Predictions of a model fitted to DFT for known or invented materials

triclinic YCr<sub>2</sub>Ni<sub>3</sub>As<sub>4</sub>O<sub>17</sub>(100) in P-1, no. 2, from the bulk band edges
functional: ML-r2SCAN+U
ionization potential (IP): 6.8 eV

RhF3 in R-3c, (10-10) surface, from the bulk band edges
functional: ML-hybrid DFT (HSE06)
ionization potential (IP): 8.9 eV